{"formula": "ZrCoSi2", "sg": "Immm", "case": "Si migration by the vacancy mechanism, path: the easiest", "xc": "ML-r2SCAN on a learned potential's paths", "diffusion barrier [eV]": 1.00}
{"formula": "Au6 B4 Cu3 Ga8 O30", "sg": "P3m1", "xc": "ML-r2SCAN and HSE06", "total (electronic + ionic) dielectric constant": 9.8}
{"formula": "Cr3 K1 Te4", "sg": "I-43m", "xc": "ML-r2SCAN", "E_f [eV/atom]": -0.52}
{"formula": "SrCaNi", "sg": "Cmcm", "xc": "ML-r2SCAN", "B0 [GPa]": 21.6}
{"formula": "tungstic oxide (WO3)", "sg": "P63cm", "case": "(10-10) surface plane", "xc": "ML-r2SCAN", "IP [eV]": 8.37}
{"formula": "F13 Mo1 N1 Rb2 S6(013)", "sg": "Immm", "xc": "ML-r2SCAN+rVV10", "IP [eV]": 6.23}
{"formula": "Ca(OH)2·H2O", "sg": "P1", "xc": "ML-r2SCAN", "remark": "without LO-TO splitting", "highest optical phonon frequency at Γ [cm⁻¹]": 3775}
{"formula": "Hf4PdC3", "sg": "P63/mmc", "xc": "ML-TASK", "predicted band gap [eV]": 0.00}
{"formula": "Ge51 Se1(01-12)", "sg": "R3", "xc": "ML-r2SCAN", "surface formation energy [J/m^2]": 1.04}
{"formula": "a-Ge-Te-In-Se (27 at.% Te, 22 at.% In and 14 at.% Se, balance Ge)", "xc": "ML-r2SCAN", "remark": "a learned potential made the glass", "static dielectric constant": 28.8}
{"formula": "a-S-Se (45 at.% Se, balance S)", "xc": "an ML model of a learned potential", "density ρ [g cm⁻³]": 2.97}
{"formula": "Cu2ZnSnS4", "sg": "P-42m", "xc": "ML-HSEsol", "total (electronic + ionic) dielectric constant": 10.2}